{"formula": "rhombohedral ordered Ga1.5Al0.5O3", "sg": "R-3", "case": "(10-11)-oriented surface, from the bulk band edges", "xc": "ML-HSE", "ionization potential (IP) [eV]": 8.38}
{"formula": "orthorhombic YNiPt", "sg": "Imma", "case": "(110)-oriented surface", "xc": "ML-r²SCAN", "surface energy [J/m^2]": 1.63}